Surrogate-model predictions

With ML-predicted HSE06, we obtain for the Zr interstitial [+4] in rhombohedral YOF a kinetic barrier to long-range diffusion of 2.13 eV.

With ML-predicted r2SCAN, we obtain for C hopping via vacancies in ZrSiO4 (I41/amd) (zircon-type, on O's site, paired with a vacancy of O, charge -2) a rate-limiting migration barrier of 3.91 eV.

Calculations on vacancy-assisted Bi on C sites (with V_C) with charge -2 in SiC (P63mc) (4H) with estimated HSE06 yield a kinetic barrier to long-range diffusion of 4.24 eV.

With estimated HSE06, we obtain for the +3 state of mobile interstitial Nb in InP (F-43m) (zinc-blende) a long-range migration barrier of 1.65 eV.

With surrogate r2SCAN, we obtain for O-site P with an adjacent O vacancy with charge -1 in La2O3 (hexagonal) a migration barrier of 2.86 eV.

Calculations on interstitial Fe diffusion in HfZrO4 (Pc) (ordered ferroelectric, charge +3) with ML-predicted HSE06 yield a migration barrier of 2.45 eV.

With ML-estimated r2SCAN, we obtain for K_Ni bound to a nearest-neighbour Ni vacancy in fluorite-type NiSi2 a migration energy of 3.16 eV.

With estimated r2SCAN, we obtain for diffusing Ge interstitials [+2] in HfSiO4 (zircon-type) a migration barrier of 0.82 eV.

With estimated r2SCAN, we obtain for interstitial Ni in the 0 charge state in SiGe (F-43m) (ordered zinc-blende) a migration enthalpy of 0.51 eV.

Calculations on the Ge interstitial, q = -2 in CaF2 (fluorite-type) with ML-predicted HSE06 yield a migration barrier of 0.94 eV.

Calculations on Fe_Si bound to a nearest-neighbour Si vacancy in fluorite-type CoSi2 with estimated r2SCAN yield a diffusion barrier of 1.85 eV.

Calculations on the -1 state of Bi atom at an interstitial site in AlAs (zinc-blende) with estimated r2SCAN yield a migration barrier of 1.15 eV.

With ML-estimated r2SCAN, we obtain for Cu(Si) diffusing via V(Si) in charge state 0 in Si (diamond-cubic) a migration energy of 1.02 eV.

Calculations on the S interstitial [-2] in GaAs (zinc-blende) with ML-predicted r2SCAN yield a diffusion barrier of 1.11 eV.

With estimated r2SCAN, we obtain for vacancy-mediated lithium diffusion in Ni (Fm-3m) (fcc, on Ni's site, paired with a vacancy of Ni) a diffusion barrier of 1.09 eV.

Calculations on vacancy-assisted S on O sites (with V_O) with charge +2 in BeO (P63mc) (wurtzite) with surrogate r2SCAN yield a diffusion barrier of 2.66 eV.

Calculations on the +1 state of the N interstitial in LiTaO3 (rhombohedral) with ML-predicted HSE06 yield a migration barrier of 1.41 eV.

With surrogate HSE06, we obtain for boron migration by the interstitial mechanism in GeO2 (P3121) (α-quartz, charge -1) a migration enthalpy of 2.16 eV.

With ML-r2SCAN, we obtain for F in interstitial configuration with charge +1 in θ-Al2O3 a kinetic barrier to long-range diffusion of 1.29 eV.

With ML-r2SCAN, we obtain for the 0 state of interstitially diffusing Ti in ZnS (F-43m) (zinc-blende) a migration enthalpy of 1.12 eV.

With ML-HSE06, we obtain for C_Se–V_Se pair in the +2 charge state in zinc-blende ZnSe a migration energy of 1.77 eV.

With surrogate r2SCAN, we obtain for He_i in charge state 0 in zinc-blende ZnTe a migration barrier of 0.67 eV.

With ML-estimated r2SCAN, we obtain for Cr_Ru + V_Ru complex in Ru (hcp) a migration barrier of 2.11 eV.

With ML-predicted r2SCAN, we obtain for Ni_Ga with a neighbouring V_Ga with charge -2 in β-Ga2O3 a migration enthalpy of 2.43 eV.